Neural-network predictions for real and hypothetical materials:

- MoSi-terminated W5Si3-structured Mo5Si3 (110)–Cu3Au (111) interface: ML-r2SCAN+rVV10 (remark: this method failed a lab check) work of separation 3.4 J/m²
- Al alloyed with V (T = 450 K): ML-r2SCAN free energy of segregation to grain boundaries -0.2 eV
- CuMo2 in Fd-3m, no. 227: ML-r2SCAN bulk modulus 235 GPa
- interface between Mo3Ge and Ge (111): ML-r2SCAN with HSE06 band edges (remark: this method failed a lab check) electron barrier 0.6 eV
- DyNb7N8 in Fm-3m, no. 225, neutral niobium-site vacancy (V_Nb), Nb-rich: ML-r2SCAN formation energy 0.5 eV
- As2TeSe2(001) in Pnma, no. 62: ML-r2SCAN surface energy 0.1 J/m²
- La6Al16O33 in P2_1, no. 4: ML-evGW0 estimated band gap 7.2 eV
- Y10Rh3Bi3(11-22) in P-62m, no. 189: ML-r2SCAN surface energy 1.0 J/m²
- CaAgInSe3 in R3m: ML-r2SCAN+rVV10 hole mass 1.0 m_e
- melt-quenched amorphous Fe0.72P0.2Si0.08: ML-r2SCAN (remark: a learned potential made the glass; the modulus is about 15% above a fully relaxed glass's) Young's modulus 154 GPa
- LiBiO2(OH)2 in C2/c: ML-PBE0 (remark: without LO-TO splitting) highest zone-center phonon 3638 cm⁻¹
- amorphous ZrO2–crystalline ZrAlN2 interface: ML-r2SCAN (remark: a learned potential made the glass; this method failed a lab check) effective work function 3.5 eV
- Er6MgCo4Sn2Rh2 in I-4m2, no. 119: ML-r2SCAN, quasi-harmonic to first order mean linear thermal expansion at 300 K by r2SCAN 11 10⁻⁶/K
- amorphous SiO2–crystalline NbTaN2 interface: ML-r2SCAN (remark: a learned potential made the glass) unrelaxed work of separation 0.5 J/m²
- ZnIn2P2Te in Pmn2_1, no. 31: ML-r2SCAN+rVV10 (remark: without LO-TO splitting) highest zone-center phonon 336 cm⁻¹
- Cs3LiPu2O6 in Pmna: ML-r2SCAN+U estimated band gap 1.5 eV
- crystalline Ti3YC4 on amorphous Al2O3: ML-r2SCAN (remark: a learned potential made the glass; this method failed a lab check) effective work function 3.6 eV
- Nb in Im-3m, dilute In solute: ML-r2SCAN heat of solution from its element -0.3 eV
- Mg2PdNiO6 in P-6m2, no. 187: ML-HSE06 estimated band gap 2.1 eV
- KAlP2S6 in Fdd2, no. 43: ML-r2SCAN+rVV10 shear modulus 11 GPa
- MgCaP2O7 in P-1, no. 2: ML-r2SCAN hole mass 9 m_e
- Sc12In8H5O10 in I-43m, no. 217: ML-r2SCAN+rVV10 estimated band gap 0.0 eV
- La4SnSb7Pd6 in Cmce: ML-r2SCAN plasma frequency 2.9 eV
- PbF2 (110) [Fm-3m]/MgSc2S4 (110) [Fd-3m] heterojunction: ML-r2SCAN+rVV10 with HSE06 band edges valence offset (film less substrate) -1.6 eV